formula & symmetry & system & method & remark & result \\
\hline
amorphous Al-Ti-Hf-O (cation ratio Al:Ti:Hf = 46:44:10) & - & - & ML-r²SCAN+rVV10 & a learned potential made the glass & density (d) 4.32 g/cm3 \\
monoclinic copper zirconate & No. 14 & - & ML-r²SCAN & - & effective mass of electrons 6.5 m₀ \\
KLiTi3O7 & Pna21 & - & ML-r²SCAN & - & effective mass of electrons 5.7 m₀ \\
Na12Li4In4SnTe12 & I23 & - & ML-HSE06 & - & estimated bandgap energy 1.79 eV \\
BaTi0.5Ge0.5O3/NaTa0.5Sb0.5O3 on CaHfO3(001) & - & - & an ML model of a dielectric-dependent hybrid + SOC & this method failed a lab check & hole barrier from BaTi$_{0.5}$Ge$_{0.5}$O$_{3}$ into NaTa$_{0.5}$Sb$_{0.5}$O$_{3}$ 0.59 eV \\
cubic In$_{7}$AlAs$_{8}$ (indium aluminum arsenide) & No. 216 & oxygen substituting for arsenic (OAs) & ML-r²SCAN+rVV10 with HSE06 band edges & further charges may be stable & (+1/0) donor level above the valence band 0.62 eV \\
TaO(PO4) & R-3 & - & ML-r²SCAN & - & effective mass of electrons 1.69 m₀ \\
monoclinic Pb$_{2}$Ti$_{3}$O$_{8}$ (lead titanium oxide) & No. 12 & aluminum substituting for titanium (AlTi) & ML-HSE06 & further charges may be stable & (0/−1) acceptor level above the valence band 0.13 eV \\